Output of a DFT surrogate for possibly hypothetical materials.

We ran ML-HSE on Na2 Np1 S6 Y2 (#12) and found that its E_f is -1.98 eV/atom. When glassy Al₂O₃-Nb₂O₅-HfO₂-SiO₂ (molar ratio 45.5:36.4:12.7:5.5) is calculated with ML-r2SCAN+rVV10 (remark: a learned potential made the glass), the energy of formation ΔE_f is -3.07 eV/atom.